{"formula": "TiSr–ZrO2 interface", "xc": "ML-r²SCAN", "remark": "a learned potential made the glass", "rigid work of separation [J m-2]": 3.34}
{"formula": "ReTe8Se7O32", "sg": "P1", "case": "Te migration by the vacancy mechanism, charge: 2, path: the easiest", "xc": "ML-r²SCAN on a learned potential's paths", "migration barrier [eV]": 1.64}
{"formula": "film of rhombohedral SmSI(0001) on tetragonal InGaP2(001) [zincblende (100)]", "xc": "ML-r²SCAN+rVV10 with HSE06 band edges", "remark": "4f levels left out", "ΔE_v (film relative to the substrate) [eV]": -2.02}
{"formula": "non-crystalline Te0.47Hf0.37Ti0.16O2", "xc": "ML-r²SCAN", "remark": "a learned potential made the glass", "ε_s": 18.1}
{"formula": "Y3IrAu2", "sg": "P4/mmm", "xc": "ML-r²SCAN", "ρ(300 K) [micro-ohm cm]": 20.8}
{"formula": "BaSnO3–LaAl0.5Y0.5O3 heterointerface on a (001) SrTiO3 substrate", "xc": "an ML model of a dielectric-dependent hybrid + SOC", "remark": "this method failed a lab check", "ΔE_v (first layer relative to the second layer) [eV]": -0.63}
{"formula": "Cu(111) on top of Sr-ended orthorhombic perovskite-structured SrZrO3(010)", "xc": "ML-r²SCAN+rVV10", "remark": "this method failed a lab check", "interfacial cleavage energy [J m-2]": 0.93}
{"formula": "Au(111) on Na2O(111) (antifluorite structure)", "xc": "ML-r²SCAN+rVV10 with HSE06 band edges", "n-type barrier height [eV]": 2.64}
{"formula": "CoSc3O6", "sg": "R-3, No. 148", "case": "(0001) surface", "xc": "ML-r²SCAN", "ΔE_ads(CO) at the r²SCAN level [eV]": -1.11}
{"formula": "V14CrP2W7O56", "sg": "P-1", "xc": "ML-r²SCAN+U", "enthalpy of formation [eV/atom]": -2.30}
{"formula": "GaAs–In0.5Ga0.5As heterointerface on a (001) AlSb substrate", "xc": "ML-HSE06 + SOC", "remark": "this method failed a lab check", "ΔE_v (first layer relative to the second layer) [eV]": 0.16}
{"formula": "Ca0.5Pb0.5SnO3–LaSc0.25Lu0.75O3 heterointerface on a (001) K0.5Na0.5NbO3 substrate", "xc": "an ML model of a dielectric-dependent hybrid + SOC", "remark": "this method failed a lab check", "ΔE_v (first layer relative to the second layer) [eV]": 0.21}
{"formula": "PdSi deposited on 6H-SiC(000-1)", "xc": "ML-r²SCAN", "interfacial energy σ [J m-2]": 1.62}
{"formula": "InP–Zn0.75Mg0.25Se heterointerface on a (001) InP substrate", "xc": "ML-HSE06 + SOC", "remark": "this method failed a lab check", "ΔE_v (first layer relative to the second layer) [eV]": 0.51}
{"formula": "ZnAu2SiTe4", "sg": "I-4, No. 82", "case": "H interstitial (H_i)", "xc": "an ML model of the study of a defect (r²SCAN, against HSE06's band edges)", "remark": "further charges may be stable", "defect formation energy for a midgap Fermi level, minimized over the allowed atomic chemical potentials [eV]": 1.51}
{"formula": "non-crystalline Ge47Se43Te10", "xc": "ML-r²SCAN+D3", "remark": "a learned potential made the glass", "E_form [eV/atom]": -0.09}
{"formula": "non-crystalline As41Ga21S17Se21", "xc": "an ML model of a learned potential", "density ρ [g/cm^3]": 4.27}
{"formula": "Rh(100) contact to monolayer MoS2", "xc": "ML-r²SCAN+rVV10 with HSE06 band edges", "remark": "this method failed a lab check", "n-type barrier height [eV]": 0.89}
{"formula": "Pm29CdN29S", "sg": "C2/m, No. 12", "case": "(100) surface", "xc": "ML-r²SCAN", "surface energy σ [J m-2]": 0.85}
{"formula": "Ag3NbS4", "sg": "I-43m", "xc": "ML-r²SCAN", "electronic dielectric permittivity ε_el (r2SCAN meta-GGA)": 5.72}
{"formula": "CuIn2NpCl6", "sg": "C2/m, No. 12", "xc": "ML-r²SCAN+rVV10", "conduction-band effective mass [m0]": 4.6}
{"formula": "BaSnO3–LaGa0.75Sc0.25O3 heterointerface on a (001) Y0.5Bi0.5Ga0.75Lu0.25O3 substrate", "xc": "an ML model of a dielectric-dependent hybrid + SOC", "remark": "this method failed a lab check", "ΔE_c (second layer relative to the first layer) [eV]": 3.37}
{"formula": "Mg2Te2AsO3F11", "sg": "C2, No. 5", "xc": "ML-HSE", "predicted E_g [eV]": 5.86}
{"formula": "crystalline RhW–SiO2 interface", "xc": "ML-r²SCAN", "remark": "a learned potential made the glass", "rigid work of separation [J m-2]": 1.29}
{"formula": "Nd3Al2Zn2S11", "sg": "P-1, No. 2", "case": "(001) surface", "xc": "ML-r²SCAN", "remark": "4f levels left out", "ionization energy [eV]": 5.78}
{"formula": "bcc Nb(110)/tetragonal SnO2(100) interface, coincidence cell 3", "xc": "ML-r²SCAN+rVV10", "remark": "this method failed a lab check", "work of separation (WoS) [J m-2]": 4.47}
{"formula": "PdBi2 contact to monolayer BiOCl", "xc": "ML-r²SCAN+rVV10 with HSE06 band edges", "remark": "this method failed a lab check", "n-type barrier height [eV]": -0.34}
{"formula": "non-crystalline SiYOxNy (Si:Y = 68:32, O:N = 63:37)", "xc": "an ML model of a learned potential", "density ρ [g/cm^3]": 3.59}
{"formula": "CoSnSi", "sg": "F-43m", "xc": "ML-r²SCAN", "modulus of rigidity [GPa]": 44.3}
{"formula": "KHgCrF6", "sg": "P-31c", "xc": "ML-r²SCAN+U", "conduction-band effective mass [m0]": 0.86}
{"formula": "C10H28Co2N2O18", "sg": "P4/n, No. 85", "xc": "ML-r²SCAN+U and HSE06", "electronic dielectric constant": 2.40}
{"formula": "non-crystalline Sr0.55La0.45O1.225", "xc": "ML-r²SCAN+rVV10", "remark": "a learned potential made the glass", "E_form [eV/atom]": -3.24}